## Hf₃CoCu₉Ru₃ (Cm, #8), migration of the Cu interstitial, path: the easiest
ML-r2SCAN on a learned potential's paths results
migration energy barrier: 0.30 eV

## AgSmBr4 (P-1)
ML-r2SCAN+rVV10 results
E_form: -1.55 eV per atom

## ordered Cs₀.₂₅Li₀.₇₅Ge (P4̄3m, #215)
ML-r²SCAN results
hole effective mass: 0.86 m_0

## melt-quenched amorphous SnO₂-In₂O₃ (molar ratio 79.5:20.5)
ML-r²SCAN results
remark: a learned potential made the glass
static relative permittivity: 15.2